Estimated by a model fitted to DFT

ML-estimated HSE06 gives a complex of molybdenum substituting for zinc and a carbon atom at an interstitial site in zinc-blende ZnS (remark: shallow levels aren't counted) a transition level above valence band (+2/+1) of 0.82 eV.

ML-predicted HSE06 gives Cd on the Ga sublattice adjacent to a single O interstitial in β-Ga2O3 (remark: shallow levels aren't counted) a transition level above valence band (+2/+1) of 0.43 eV.

surrogate HSE06 predicts that the nearest-neighbour configuration of a single B atom replacing In and substitutional Mg on the In site in bixbyite In2O3 (Ia-3) (remark: shallow levels aren't counted) has a E(+1/0) − E_VBM of 0.67 eV.

estimated HSE06 gives B on Al's site next to interstitial H in θ-Al2O3 (C2/m) (remark: shallow levels aren't counted) a +1/-1 ionization level above the VBM of 4.49 eV.

estimated HSE06 predicts that the first-neighbour pair formed by an extra C atom between lattice sites and Ag substituting for C in C (Fd-3m) (remark: shallow levels aren't counted) has a thermodynamic +1/0 level above the valence band of 2.16 eV.

ML-predicted HSE06 gives a complex of Cl in place of one S atom and interstitial Ni in 2H-WS2 (remark: shallow levels aren't counted) a +1/0 thermodynamic level (from VBM) of 1.04 eV.

surrogate HSE06 predicts that the nearest-neighbour pair of the Si_As substitutional defect and the Ni_Ga substitutional defect in zinc-blende GaAs (remark: shallow levels aren't counted) has a transition level for 0/-1 relative to the VBM of 0.1 eV.

ML-estimated HSE06 gives the 1NN complex of the O_Se substitutional defect with the F interstitial in zinc-blende ZnSe (F-43m) (remark: shallow levels aren't counted) a ε(0/-1) − E_V of 0.35 eV.